* Na3Sr3AlAs4 (P6_3mc): ML-r2SCAN and r2SCAN+rVV10 total (electronic + ionic) dielectric constant 13.6
* Bi4SnS8 (R3m): ML-HSEsol total (electronic + ionic) dielectric constant 30.0
* SrBeMo2O8 (P1): ML-r²SCAN total (electronic + ionic) dielectric constant 8.1
* Mg2SeTe (P-4m2): ML-r²SCAN total (electronic + ionic) dielectric constant 7.1
* Mg2PtO4 (Imma): ML-HSE06 total (electronic + ionic) dielectric constant 8.1
* Ba12Ta3In3Sn4O30 (C2/m): ML-r²SCAN total (electronic + ionic) dielectric constant 29.9
* Sc16Se3S21 (Pnma): ML-r2SCAN and r2SCAN+rVV10 total (electronic + ionic) dielectric constant 20.6
* Cs3AcSb2O6 (P-3m1): ML-r²SCAN total (electronic + ionic) dielectric constant 9.8
* SiGeN2O (P222_1): ML-r²SCAN total (electronic + ionic) dielectric constant 6.7
* CdMgGe2P4 (I-4): ML-r2SCANh total (electronic + ionic) dielectric constant 11.1
* Rb3VS4 (I-43m): ML-r2SCAN and r2SCAN+rVV10 total (electronic + ionic) dielectric constant 6.9
* BeB2C2 (Pmmn): ML-r²SCAN total (electronic + ionic) dielectric constant 10.5